| Crystal | Space group | Theory | Result |
|---|---|---|---|
| CaMg2Cu2Ge2 | R-3m | ML-r2SCAN | DOS at the Fermi level 0.201 per eV per atom |
| MnCo2NiN | P4/mmm | ML-r2SCAN | slope of ln(magnetic moment) vs. ln(volume) 0.58 |
| Ca₁₂MgZn₆ | Im3̄, no. 204 | ML-r2SCAN | reflectivity (633 nm) 74.2 % |
| Sc5AlSn3 | P63/mcm | ML-r2SCAN | imaginary part of the dielectric constant due to interband transitions at 2 eV 17.1 |